# Output of a DFT surrogate for materials that may not exist

* In<sub>12</sub>GeO<sub>20</sub> (#197): ML-DFT (r2SCAN) mean linear thermal expansion at 300 K 8 ppm/K
* Ti<sub>2</sub>AlGe<sub>2</sub>Pd<sub>3</sub> (#131): ML-r2SCAN, quasi-harmonic to first order mean linear thermal expansion at 300 K by r2SCAN 11 10⁻⁶/K
* Zr<sub>2</sub>NiCaO<sub>6</sub> (#65): ML-r2SCAN, quasi-harmonic to first order mean linear thermal expansion at 300 K by r2SCAN 8 10⁻⁶/K
* InY<sub>3</sub>O<sub>6</sub> (#148): ML-DFT (r2SCAN) mean linear thermal expansion at 300 K 6 ppm/K
* AlGaAu<sub>3</sub>Ba (#63): ML-r2SCAN, quasi-harmonic to first order mean linear thermal expansion at 300 K by r2SCAN 16 10⁻⁶/K
* Ga<sub>4</sub>PtMg (#140): ML-r2SCAN, quasi-harmonic to first order mean linear thermal expansion at 300 K by r2SCAN 17 10⁻⁶/K
* Ti<sub>3</sub>SeS<sub>3</sub> (#176): ML-r2SCAN+rVV10, quasi-harmonic to first order mean linear thermal expansion at 300 K by r2SCAN 11 10⁻⁶/K
* GaAc<sub>3</sub>Sr<sub>6</sub>O<sub>20</sub> (#36): ML-r2SCAN, quasi-harmonic to first order mean linear thermal expansion at 300 K by r2SCAN 12 10⁻⁶/K
* Bi<sub>5</sub>S<sub>6</sub> (#12): ML-r2SCAN, quasi-harmonic to first order mean linear thermal expansion at 300 K by r2SCAN 20 10⁻⁶/K
* Be(O2)3 (C2/c): ML-DFT (r2SCAN) mean linear thermal expansion at 300 K 34 ppm/K
* PtGe<sub>3</sub>P<sub>2</sub> (#1): ML-r2SCAN, quasi-harmonic to first order mean linear thermal expansion at 300 K by r2SCAN 6 10⁻⁶/K
* InTbSiO<sub>5</sub> (#74): ML-r2SCAN, quasi-harmonic to first order mean linear thermal expansion at 300 K by r2SCAN 5 10⁻⁶/K
* CoCa<sub>3</sub>O<sub>6</sub> (#5): ML-DFT (r2SCAN) mean linear thermal expansion at 300 K 10 ppm/K
* AgZn2BO4 (I-42m): ML-r2SCAN, quasi-harmonic to first order mean linear thermal expansion at 300 K by r2SCAN 6 10⁻⁶/K
* Rh<sub>4</sub>MgGe<sub>6</sub> (#87): ML-r2SCAN, quasi-harmonic to first order mean linear thermal expansion at 300 K by r2SCAN 10 10⁻⁶/K
* ordered Zr<sub>0.5</sub>Ti<sub>1.5</sub>Co (#87): ML-r2SCAN, quasi-harmonic to first order mean linear thermal expansion at 300 K by r2SCAN 8 10⁻⁶/K
* ordered Ti<sub>0.5</sub>Zr<sub>0.5</sub>N (#123): ML-DFT (r2SCAN) mean linear thermal expansion at 300 K 8 ppm/K
* W<sub>2</sub>Mn<sub>2</sub>BaO<sub>7</sub> (#62): ML-r2SCAN, quasi-harmonic to first order mean linear thermal expansion at 300 K by r2SCAN 8 10⁻⁶/K
* NiCo<sub>3</sub>P<sub>8</sub> (#221): ML-r2SCAN, quasi-harmonic to first order mean linear thermal expansion at 300 K by r2SCAN 8 10⁻⁶/K
* La2Ga2C3 (C2/m): ML-r2SCAN, quasi-harmonic to first order mean linear thermal expansion at 300 K by r2SCAN 9 10⁻⁶/K
* C6H22B10Ge2 (P2/c): ML-DFT (r2SCAN) mean linear thermal expansion at 300 K 27 ppm/K
* ordered ThSi<sub>0.5</sub>Ge<sub>1.5</sub>Ni (#63): ML-DFT (r2SCAN) mean linear thermal expansion at 300 K 11 ppm/K
* In<sub>2</sub>Mg<sub>4</sub>Ba<sub>2</sub>GeSb (#146): ML-DFT (r2SCAN) mean linear thermal expansion at 300 K 16 ppm/K
* Ti2TaZn6 (P-62m): ML-r2SCAN, quasi-harmonic to first order mean linear thermal expansion at 300 K by r2SCAN 13 10⁻⁶/K
* Co3Ge (P63/mmc): ML-r2SCAN, quasi-harmonic to first order mean linear thermal expansion at 300 K by r2SCAN 15 10⁻⁶/K
* Sn<sub>2</sub>Mg<sub>3</sub>O<sub>7</sub> (#36): ML-DFT (r2SCAN) mean linear thermal expansion at 300 K 8 ppm/K
* Lu<sub>3</sub>Te<sub>2</sub> (#127): ML-DFT (r2SCAN) mean linear thermal expansion at 300 K 13 ppm/K
* CsTl2BS3 (P21/m): ML-r2SCAN, quasi-harmonic to first order mean linear thermal expansion at 300 K by r2SCAN 29 10⁻⁶/K
* CaGeP<sub>2</sub>S<sub>8</sub> (#14): ML-DFT (r2SCAN) mean linear thermal expansion at 300 K 19 ppm/K
* Cu<sub>12</sub>ZrHf<sub>2</sub>N<sub>12</sub> (#164): ML-DFT (r2SCAN) mean linear thermal expansion at 300 K 9 ppm/K
* InRu<sub>3</sub> (#194): ML-r2SCAN, quasi-harmonic to first order mean linear thermal expansion at 300 K by r2SCAN 10 10⁻⁶/K
* Ba2AgP (R3m): ML-r2SCAN+rVV10, quasi-harmonic to first order mean linear thermal expansion at 300 K by r2SCAN 16 10⁻⁶/K